Note: every value here is a machine-learned estimate of the named method's result; none was calculated or measured. Some random noise has been added.

Q: What is the ML-predicted HSE06 association energy (energy released on pairing, with all species neutral) for the nearest-neighbour configuration of Zn at a site normally held by Ge and Cl at an interstitial site in Ge (Fd-3m)? A: 1.0 eV.
The ML-predicted r2SCAN number for the interfacial segregation energy of the Cu interstitial at the interface between Y2In and Si(111) (remark: an idealized interface) is -2.4 eV.
In the ML-predicted r2SCAN description of rock salt-type LiF(001) covered first with 1.4e15 O atoms per square centimetre and then with In(101) (remark: not checked against measurements), the relaxed separation work (lower of the values for leaving the impurity on the film or on the substrate) is 0.2 J/m2.
For Zn occupying one Ge site at the interface of Ge(110) with an overlayer of AuCu (remark: an idealized interface), ML-predicted r2SCAN gives the bulk-to-interface segregation energy as about -0.95 eV.
Within ML-predicted HSE06, the defect binding energy (pair and separate parts all uncharged, positive means bound) for a defect pair in SnO2 (P42/mnm) with the Cl_O substitutional defect next to one Cl atom in an interstitial position comes to 1.47 eV.
For one Cl atom in place of a host O atom as a nearest neighbour of the Zn interstitial in θ-Al2O3, the defect-pair binding energy (all species neutral, positive for attraction) at the ML-predicted HSE06 level of theory is -1.5 eV.
The short answer is that the ML-predicted r2SCAN relaxed separation work (lower of the values for leaving the impurity on the film or on the substrate) for the TiAl(101)/ZrO2-ended BaZrO3(001) (cubic perovskite structure) interface after the addition of H at a coverage of 0.71 ML (remark: not checked against measurements) is about 0.3 J/m2.
